Surrogate-model predictions

HoMg (110) [Pm-3m]/CuGaS2 (110) [I-42d] interface / ML-r2SCAN+rVV10 (remark: this method failed a lab check: work of separation) / work of separation per unit area: 2.32 J m⁻²
BaO-terminated BaSnO3 (001) (cubic perovskite structure)/Ag (001) interface / ML-r2SCAN+rVV10 (remark: this method failed a lab check: a work of adhesion's change between two substrates) / interface separation energy: 0.63 J m⁻²
MoP2 (111) [Cmc2_1]/IrO2 (101) [P4_2/mnm] interface / ML-r2SCAN+rVV10 / work of separation per unit area: 2.75 J m⁻²
TiSe (10-10) [P6_3/mmc]/Ti (0001) [P6_3/mmc] interface / ML-r2SCAN+rVV10 / work of separation per unit area: 2.71 J m⁻²
W(110) on Mo2N(101) (anti-anatase structure) / ML-r2SCAN+rVV10 (remark: this method has passed no lab check, and failed one on pairs that react) / interface separation energy: 4.75 J m⁻²
PtSi (101) [Pnma]/CuGaO2 (01-12) [R-3m] interface / ML-r2SCAN+rVV10 (remark: this method failed a lab check: work of separation) / work of separation per unit area: 1.18 J m⁻²
ZnSb (010) [Pbca]/PrOI (001) [P4/nmm] interface / ML-r2SCAN+rVV10 / work of separation per unit area: 0.18 J m⁻²
Nb2C (100) [Pnma]/TiC (100) [Fm-3m] interface / ML-r2SCAN+rVV10 / work of separation per unit area: 3.24 J m⁻²
Sc5Ge3 (10-11) [P6_3/mcm]/SrMg2Sb2 (0001) [P-3m1] interface / ML-r2SCAN+rVV10 (remark: this method failed a lab check: work of separation) / work of separation per unit area: 1.3 J m⁻²
LaGa2 (0001) [P6/mmm]/Ba4As2O (001) [I4/mmm] interface / ML-r2SCAN+rVV10 (remark: this method failed a lab check: work of separation) / work of separation per unit area: 1.06 J m⁻²
PdGe (011) [Pnma]/RbSmS2 (0001) [R-3m] interface / ML-r2SCAN+rVV10 (remark: this method failed a lab check: work of separation) / work of separation per unit area: 0.31 J m⁻²
Ti3AlN (100) [Pm-3m]/Ca3PN (100) [Pm-3m] interface / ML-r2SCAN+rVV10 (remark: this method failed a lab check: work of separation) / work of separation per unit area: 1.69 J m⁻²
Mo5Si3 (110) [I4/mcm]/CdS (110) [F-43m] interface / ML-r2SCAN+rVV10 (remark: this method failed a lab check: work of separation) / work of separation per unit area: 2.04 J m⁻²
LaMg (100) [Pm-3m]/RbTbSe2 (10-14) [R-3m] interface / ML-r2SCAN+rVV10 (remark: this method failed a lab check: work of separation) / work of separation per unit area: 0.99 J m⁻²
PdTe (0001) [P6_3/mmc]/Bi2Te2S (0001) [R-3m] interface / ML-r2SCAN+rVV10 (remark: this method failed a lab check: work of separation) / work of separation per unit area: 0.84 J m⁻²
AgScSe2 (10-10) [P-3m1]/Zn2V2O7 (110) [C2/m] interface / ML-r2SCAN+rVV10 / work of separation per unit area: 1.06 J m⁻²